Neural-network predictions for materials that may not exist (not calculations)

ML-r2SCAN+rVV10 and r2SCAN gives SrAl2SnSe6 [P1, No. 1] an IR intensity of the most intense mode of 372 km/mol.
ML-r2SCAN+rVV10 and HSE06 predicts that CsGdMnCdTe4 [P1, No. 1] has an IR intensity of the most intense mode of 190 km/mol.
ML-r2SCAN+U and HSE06 predicts that Ba2LuWO6 [C2/m, No. 12] has an IR intensity of the most intense mode of 1994 km/mol.
ML-r2SCAN predicts that Ba4PdO6 [R-3c, No. 167] has an IR intensity of the most intense mode of 1852 km/mol.